At the ML-r2SCAN+rVV10 level, Sn7Fe2Ga3Sb4 (Pm) shows a plasma frequency of 2.3 eV. At the ML-DFT-r2SCAN level, the (40-1) surface plane of Sn16PdCa7O32 (Cm) (from the bulk band edges) shows an ionization potential of 4.8 eV. At the ML model of a dielectric-dependent hybrid+SOC level, PbTiO3/LaxY1−xScO3 (x = 0.5), strained to NdGaO3 (001) (remark: this method failed a lab check) shows an electron barrier from the first layer into the second of 2.9 eV. At the ML-DFT-HSE06 level, arsenic at the selenium position in HfTl2Se3 (P21/m) (remark: further charges may be stable) shows a transition level above valence band (0/-1) of 0.0 eV. At the ML-r2SCAN+rVV10 level, amorphous Se71Mg23B6 oxynitride with 25% N (remark: a learned potential made the glass) shows a Young's modulus of 50 GPa. According to ML-r2SCAN+rVV10, non-crystalline Si-Zr-Ca-O-N (cation ratio Si:Zr:Ca = 72:16:12, N/(N+O) = 0.07) (remark: a learned potential made the glass) has a Young's modulus of 79 GPa. At the ML-DFT-HSE06 level, Ga2Zr2Sr3O10 (Pmm2) shows a predicted band gap of 4.8 eV. According to ML-DFT-r2SCAN, a-SiO2/(Ba,Na)O_x/a-HfO2 (Ba:Na = 75:25 in the interlayer) (remark: a learned potential made the glass; this method failed a lab check; the HfO2 is largely crystalline) has a threshold shift of -1.45 V. According to ML-DFT-HSE06, the (11-20) surface plane of Al4HgAs4Te (R3m) (from the bulk band edges) has an ionization potential of 5.2 eV. At the ML-DFT-r2SCAN level, Al18SnCu5Sc6 (P4mm) shows a shear modulus of 65 GPa. According to ML-DFT-r2SCAN, Ag3Sn in contact with BeTe(110) has an interface energy of 0.7 J/m². At the ML-r2SCAN+U level, VCoSr2O6 (Fm-3m) shows a formation energy of -2.5 eV per atom. According to ML-r2SCAN+rVV10, the (20-21) surface of CsBaB3O6 (P321) (from the bulk band edges) has an ionization potential of 5.7 eV. According to ML-DFT-r2SCAN, InIrRuTb (Pmmm) has a formation energy of -0.5 eV per atom. At the ML-DFT-r2SCAN level, BaSn(GdO3)2 (R-3) shows an electronic permittivity of 3.8. According to ML-r2SCAN with HSE06 band edges, Hf on Y's site in YSc2IO8 (Cmmm) (remark: further charges may be stable) has a transition level above valence band (0/-1) of 2.9 eV.